InP/AlAs0.75Sb0.25 on InP(110) / ML-HSE06 + spin-orbit coupling (remark: this method failed a lab check) / barrier height for holes going from InP to AlAs0.75Sb0.25 -0.31 eV
CoGeS4 (space group R-3m) / ML-HSE06 / estimated E_gap 0.00 eV
TiZn2Si2O8 (space group P4bm) / ML-r²SCAN / ε_inf 3.14
amorphous Y0.27C0.48H0.25 (density 2.203 g/cm³) / ML-r2SCAN+rVV10 (remark: a learned potential made the glass) / ΔE_form -0.38 eV/atom
amorphous La0.34Hf0.34Ta0.32O1.99 / ML-r2SCAN+rVV10 (remark: a learned potential made the glass) / density (d) 7.86 g cm⁻³
ZrLa2NiS5 (space group Cmc21) / ML-r²SCAN / heat of formation -2.00 eV/atom
Cu host with Au solute at T = 900 K / ML-r²SCAN / ΔG_seg (bulk → GB) -0.32 eV
Al4Ca4BaO11 (space group P3) / ML-r²SCAN / average linear thermal expansivity at room temperature 9.7 ppm/°C
MoCr2Na3ClO7 (space group P2/c), interstitial oxygen (O_{i}) / ML-r2SCAN with HSE06 band edges (remark: further charges may be stable) / E(0/−) - E_VBM 2.07 eV
amorphous Ge0.92Al0.08O1.96 / ML-r²SCAN (remark: a learned potential made the glass) / dielectric constant κ (static) 5.75
InCu2Sc (space group P63/mmc) / ML-r²SCAN / heat of formation -0.30 eV/atom
Ge3Te2SO15 (space group P212121) / ML-HSE06 with spin-orbit coupling where it matters, over all directions / effective mass of electrons 0.56 m_e
iridium (Ir) (space group Fm-3m), isolated Y impurity / ML-r²SCAN / enthalpy of solution from the pure element -0.72 eV
Nb2Au2Al (space group Cmmm) / ML-r²SCAN / plasma energy ħω_p 4.68 eV
Ba2PN3 (space group Cmc21), phosphorus-site germanium (Ge_{P}) / an ML model of the study of a defect (r2SCAN, against HSE06's band edges, with one trapped carrier's self-interaction removed) (remark: further charges may be stable) / ΔE_f of the defect at midgap under optimal growth conditions for its formation 0.40 eV
Fe7Ge(001) slab (space group Pmm2) / ML-r²SCAN / specific surface energy 1.98 J/m^2
Gd3BO7 (space group P-1), T = 300 K / ML-r²SCAN / isotopically pure κ_ph 2.51 W/m·K
InRbTe2 (space group I-42d), indium antisite on the rubidium site (In_{Rb}) / ML-r2SCAN with HSE06 band edges (remark: further charges may be stable) / E(0/−) - E_VBM 1.62 eV
Fe3Ba2Ge3O15 (space group P-3) / ML-r2SCAN+U and HSE06 / static dielectric constant 14.5
VNi2/F-terminated diamond(111) stack / ML-r2SCAN with HSE06 band edges (remark: this method failed a lab check) / n-type SBH 0.77 eV
Pd3BaS4 (space group Pm-3n) / ML-r²SCAN / room-temperature resistivity 59 μΩ-cm
CoYN3 (space group C2/m) / ML-r²SCAN / effective mass of electrons 2.68 m_e
amorphous Nb43C23Ti17Ca17 oxide / ML-r2SCAN with HSE06's shift (remark: a learned potential made the glass; this method failed a lab check) / estimated Tauc optical gap 4.27 eV
Li4P2Se6 (space group C2/m), Ge on P's site / ML-HSE06 (remark: further charges may be stable) / E(+/0) - E_VBM 0.42 eV
Pb3S2NbO9 (space group P-3m1) / ML-HSE06 / estimated E_gap 0.78 eV
NiYGe3 (space group Cmmm), germanium vacancy diffusion, path: the easiest / ML-r2SCAN on a learned potential's paths / barrier height for migration 0.64 eV
CrAlO3 (space group R-3) / ML-r2SCAN+U (remark: without LO-TO splitting) / highest Γ-point phonon frequency 726 1/cm
InAs/In0.875Al0.125As0.5625P0.4375 on InP(001) / ML-HSE06 + spin-orbit coupling (remark: this method failed a lab check) / barrier height for holes going from InAs to In0.875Al0.125As0.5625P0.4375 0.34 eV
amorphous Ga0.15Si0.12Se0.73 / an ML model of a learned potential / mass per unit volume 3.92 g cm⁻³
amorphous Ge0.2Si0.14Te0.66 / ML-r2SCAN+D3 (remark: a learned potential made the glass) / energy of formation per atom 0.05 eV/atom
Sr3Zn3SiPt5 (space group I4mm) / ML-PBEsol + spin-orbit coupling / room-temperature resistivity 29.6 μΩ-cm
CoZr2Si2 (space group C2/m), Co–Zr exchange defect, charge: 0 / ML-r²SCAN / defect formation energy E_form of a closely spaced antisite pair 3.73 eV